Estimated by a model fitted to DFT

{"compound": "I41md NbAs(001) on P-31c Ti3O(10-10)", "method": "estimated r²SCAN+rVV10", "work of separation [J/m²]": 5.13}
{"compound": "Pnma GeS(100)/Pmn2₁ Te₂SO₇(110) junction", "method": "estimated r²SCAN+rVV10", "work of separation [J/m²]": 0.32}
{"compound": "Pm3̄m NiAl(110)/P6₃/mcm Hf₅Al₃N(101̄0) junction", "method": "estimated r²SCAN+rVV10", "work of separation [J/m²]": 3.26}
{"compound": "Fm3̄m ThN(111)/Pnma MoO₃(100) junction", "method": "estimated r²SCAN+rVV10", "remark": "this method failed a lab check: work of separation", "work of separation [J/m²]": 5.53}
{"compound": "P6₃/mmc Ru(0001)/Pm3̄m TmAu(110) junction", "method": "estimated r²SCAN+rVV10", "work of separation [J/m²]": 3.66}
{"compound": "F4̄3m InSb(110)/F4̄3m DyNiSb(110) junction", "method": "estimated r²SCAN+rVV10", "work of separation [J/m²]": 1.56}
{"compound": "interface between NiAl(110) and LiTaO₃(101̄0) (lithium niobate type)", "method": "estimated r²SCAN+rVV10", "remark": "this method failed a lab check: a work of adhesion's change between two substrates", "work of separation [J/m²]": 1.02}
{"compound": "Pm3̄m LuPd(110)/R3̄m KLaTe₂(011̄2) junction", "method": "estimated r²SCAN+rVV10", "remark": "this method failed a lab check: work of separation", "work of separation [J/m²]": 0.93}
{"compound": "Pm-3m LaMg(100) on Pm-3m TiTc(110)", "method": "estimated r²SCAN+rVV10", "work of separation [J/m²]": 2.67}
{"compound": "interface between Ag(001) and NaCl(110) (rock salt type)", "method": "estimated r²SCAN+rVV10", "remark": "this method failed a lab check: a work of adhesion's change between two substrates", "work of separation [J/m²]": 0.5}
{"compound": "Pm3̄m YbPd(110)/Fm3̄m Li₂S(110) junction", "method": "estimated r²SCAN+rVV10", "remark": "this method failed a lab check: work of separation", "work of separation [J/m²]": 0.92}
{"compound": "Pm3̄m FeNi₃(111)/P6₃/mmc PdTe(0001) junction", "method": "estimated r²SCAN+rVV10", "work of separation [J/m²]": 2.72}
{"compound": "Pmmn Ag3Sn(100) on P63/mmc MoSe2(0001)", "method": "estimated r²SCAN+rVV10", "remark": "this method failed a lab check: work of separation", "work of separation [J/m²]": 0.52}
{"compound": "interface between Ta(110) and Si₃N₄(101̄0) (α-silicon nitride structure)", "method": "estimated r²SCAN+rVV10", "remark": "this method failed its lab check", "work of separation [J/m²]": 3.42}
{"compound": "P3̄m1 MgBr₂(0001)/Cmcm BaZnOS(001) junction", "method": "estimated r²SCAN+rVV10", "work of separation [J/m²]": 0.23}
{"compound": "interface between Rh(111) and WB(110) (α-MoB type)", "method": "estimated r²SCAN+rVV10", "remark": "this method has passed no lab check, and failed one on pairs that react", "work of separation [J/m²]": 4.67}
{"compound": "P6̄m2 TaN(101̄0)/P6̄2m NaO(101̄0) junction", "method": "estimated r²SCAN+rVV10", "remark": "this method failed a lab check: work of separation", "work of separation [J/m²]": 1.24}
{"compound": "I4/mmm In(101)/Pnnm Pd₂B(101) junction", "method": "estimated r²SCAN+rVV10", "work of separation [J/m²]": 2.22}
{"compound": "I4/m XeIF7(001) on Fm-3m KF(100)", "method": "estimated r²SCAN+rVV10", "work of separation [J/m²]": 0.1}
{"compound": "Pm3̄m MgAu(110)/I4/mcm Mo₂B(001) junction", "method": "estimated r²SCAN+rVV10", "work of separation [J/m²]": 3.03}
{"compound": "Pm3̄m ZrRh₃(110)/Pmmn Cu₃Al(001) junction", "method": "estimated r²SCAN+rVV10", "work of separation [J/m²]": 3.76}
{"compound": "Im-3m V(100) on P63/mmc AuSn(10-10)", "method": "estimated r²SCAN+rVV10", "work of separation [J/m²]": 3.18}
{"compound": "I4₁/a SrZnF₄(001)/P6₃mc ZnO(101̄0) junction", "method": "estimated r²SCAN+rVV10", "work of separation [J/m²]": 1.18}
{"compound": "I4₁/amd YSi₂(001)/Immm LiC(101) junction", "method": "estimated r²SCAN+rVV10", "remark": "this method failed a lab check: work of separation", "work of separation [J/m²]": 0.47}